{"compound": "LaAl(BO3)2", "space_group": "P-1", "method": "ML-r2SCAN meta-GGA", "rigidity modulus [GPa]": 62}
{"compound": "1L-ZrSe2 on a Cu (100) electrode", "method": "ML-r²SCAN+rVV10 with HSE06 band edges", "remark": "this method failed a lab check", "electron injection barrier [eV]": 0.25}
{"compound": "BaMg4S5", "space_group": "I-4m2, tetragonal", "system": "bromine dopant on a sulfur site", "method": "ML-HSE06 hybrid DFT", "remark": "further charges may be stable", "(0/+1) level relative to the valence band maximum [eV]": 3.55}
{"compound": "Cs2NbRbTe4", "space_group": "I-42m, tetragonal", "system": "(001) face", "method": "ML-r²SCAN+rVV10", "VBM depth below vacuum [eV]": 4.29}
{"compound": "BaY2Te4", "space_group": "Pnma", "method": "ML-HSE06 hybrid DFT", "predicted band gap [eV]": 1.41}
{"compound": "CdO6SiTi", "space_group": "P312, trigonal", "method": "ML-r2SCAN meta-GGA", "effective mass of electrons [m0]": 1.66}
{"compound": "Er2TaW3", "space_group": "R-3m, rhombohedral", "system": "(10-11) face", "method": "ML-r2SCAN meta-GGA", "surface energy γ [J/m²]": 2.18}
{"compound": "rock salt-structured CaO (001)/Ti (0001) interface", "method": "ML-r²SCAN+rVV10 with HSE06 band edges", "electron injection barrier [eV]": 1.04}
{"compound": "amorphous Si68Al32 oxynitride with 73% N", "method": "ML-r2SCAN meta-GGA", "remark": "a learned potential made the glass", "static dielectric constant ε0": 8.6}
{"compound": "Rb2SrP4O12", "space_group": "I-4", "system": "(110) surface", "method": "ML-r2SCAN meta-GGA", "surface energy γ [J/m²]": 0.47}
{"compound": "Sc4Ge2AsSe", "space_group": "R-3m", "method": "ML-r2SCAN meta-GGA", "intrinsic resistivity at 300 K [μΩ·cm]": 24.8}
{"compound": "ZrTaNb", "space_group": "Fmm2", "system": "(001) surface", "method": "ML-RPBE", "O adsorption energy (RPBE) [eV]": -2.68}
{"compound": "ORh3", "space_group": "P6_3/mcm, hexagonal", "system": "(11-21) face", "method": "ML-r2SCAN meta-GGA", "electron work function [eV]": 5.10}
{"compound": "Au4CsY", "space_group": "P6/mmm, hexagonal", "method": "ML-r2SCAN meta-GGA", "rigidity modulus [GPa]": 14.0}
{"compound": "BaNa2As2", "space_group": "I4/mmm", "system": "(001) surface", "method": "ML-r2SCAN meta-GGA", "surface energy γ [J/m²]": 0.51}
{"compound": "In3La4Rh", "space_group": "I4/mmm, tetragonal", "method": "ML-r2SCAN meta-GGA", "rigidity modulus [GPa]": 18.2}
{"compound": "crystalline Zn3Pt–Al2O3 interface", "method": "ML-r2SCAN meta-GGA", "remark": "a learned potential made the glass; this method failed a lab check", "gate electrode EWF [eV]": 4.31}
{"compound": "AlNiPt", "space_group": "P3m1, trigonal", "method": "ML-r2SCAN meta-GGA", "rigidity modulus [GPa]": 62}
{"compound": "BaMgO8S2", "space_group": "P-3m1, trigonal", "method": "ML-r2SCAN meta-GGA", "hole mass [m0]": 3.06}
{"compound": "fcc Ni (100) contact on cubic Lu2O3 (100)", "method": "ML-r²SCAN+rVV10 with HSE06 band edges", "remark": "this method failed a lab check", "electron injection barrier [eV]": 2.43}
{"compound": "AlN12Sc4Y7", "space_group": "P3m1, trigonal", "method": "ML-r2SCAN meta-GGA", "predicted band gap [eV]": 0.49}
{"compound": "O8Se2VY", "space_group": "Aem2, orthorhombic", "system": "(010) face, from the bulk band edges", "method": "ML-r2SCAN meta-GGA", "VBM depth below vacuum [eV]": 7.08}
{"compound": "Al4CaCo2Y", "space_group": "P2_1/m, monoclinic", "method": "ML-r2SCAN meta-GGA", "intraband plasma frequency [eV]": 2.97}
{"compound": "monolayer BiOBr on IrTe2", "method": "ML-r²SCAN+rVV10 with HSE06 band edges", "remark": "this method failed a lab check", "electron injection barrier [eV]": 0.17}
{"compound": "TlTa–HfSiO4 interface", "method": "ML-r2SCAN meta-GGA", "remark": "a learned potential made the glass", "unrelaxed work of separation [J/m²]": 0.32}
{"compound": "AlDyO3", "space_group": "R-3c, rhombohedral", "method": "ML-r²SCAN, quasi-harmonic to first order", "r²SCAN orientation-averaged coefficient of linear thermal expansion at room temperature [ppm/K]": 7.7}
{"compound": "HfPtSi", "space_group": "Pnma, orthorhombic", "system": "(101) face", "method": "ML-DFT (PBEsol)", "electron work function [eV]": 3.97}
{"compound": "B5Nb3Si", "space_group": "P-62m, hexagonal", "method": "ML-DFT (PBEsol)", "intrinsic resistivity at 300 K [μΩ·cm]": 16.2}
{"compound": "AsLa5S5", "space_group": "Pm, monoclinic", "method": "ML-r²SCAN+rVV10", "compression modulus [GPa]": 71}
{"compound": "melt-quenched amorphous phosphorus calcium hafnium oxynitride (P0.68Ca0.18Hf0.14O1.793N0.245)", "method": "ML-r²SCAN+rVV10", "remark": "a learned potential made the glass", "Young's modulus (Y) [GPa]": 69}
{"compound": "Na2Sc2NpS6", "space_group": "C2/m", "system": "(10-1) surface", "method": "ML-r2SCAN meta-GGA", "surface energy γ [J/m²]": 0.42}
{"compound": "cubic RbAu (110)/antifluorite Na2Te (110), coincidence cell 3", "method": "ML-r²SCAN+rVV10 with HSE06 band edges", "valence band discontinuity ΔEv (positive if higher in RbAu) [eV]": 1.24}